Machine-learning estimates, not calculations

| formula | symmetry | case | theory | result |
|---|---|---|---|---|
| zinc-blende BN | - | Be–Li complex (Be_B–Li_i) | ML-estimated HSE06 hybrid DFT | binding energy of the complex for Be_B′ + Li_i• -> (Be_B-Li_i)× (energy released on pairing) 1.25 eV |
| bixbyite In2O3 | Ia-3, #206 | vacancy–Co complex (V_O–Co_i) | surrogate HSE06 hybrid DFT | binding energy of the complex for V_O•• + Co_i•• -> (V_O-Co_i)•••• (energy released on pairing) -1.25 eV |
| alpha-BeO | - | Mg–Re complex (Mg_Be–Re_Be) | ML-estimated HSE06 hybrid DFT | binding energy of the complex for Mg_Be′′ + Re_Be′′ -> (Mg_Be-Re_Be)′′′′ (energy released on pairing) 0.13 eV |
| anatase TiO2 | I4_1/amd, #141 | Cu–Ga complex (Cu_Ti–Ga_Ti) | ML-predicted HSE06 hybrid DFT | binding energy of the complex for Fermi level at the host's own trapped hole's level (energy released on pairing) 0.59 eV |
| baddeleyite (ZrO2) | - | Cu–Zn complex (Cu_Zr–Zn_Zr) | ML-HSE06 hybrid DFT | binding energy of the complex for Cu_Zr× + Zn_Zr• -> (Cu_Zr-Zn_Zr)• (energy released on pairing) 1.04 eV |
| hafnon (HfSiO4) | - | Nb–P complex (Nb_Si–P_Si) | ML-HSE06 hybrid DFT | binding energy of the complex for Nb_Si′ + P_Si′′′ -> (Nb_Si-P_Si)′′′′ (energy released on pairing) 0.25 eV |
| ZB GaAs | - | Al–Y complex (Al_Ga–Y_Ga) | estimated HSE06 hybrid DFT | binding energy of the complex for Al_Ga× + Y_Ga× -> (Al_Ga-Y_Ga)× (energy released on pairing) 0.01 eV |
| 2H-WS2 | P63/mmc | interstitial Be next to interstitial Mn | ML-estimated HSE06 hybrid DFT | binding energy of the complex for neutral defects (energy released on pairing) 0.69 eV |